Learned estimates of DFT results for real and hypothetical materials

[ML-r2SCAN] hcp molybdenum, isolated W impurity: heat of solution from its element = -0.07 eV
[ML-r2SCAN] Ga in Fm-3m, dilute Sn solute: heat of solution from its element = 0.76 eV
[ML-r2SCAN] tungsten (W) in Im3̄m, no. 229, isolated Ti impurity: heat of solution from its element = -0.75 eV
[ML-r2SCAN] zirconium (Zr) in P6/mmm, no. 191, isolated Se impurity: heat of solution from its element = -1.29 eV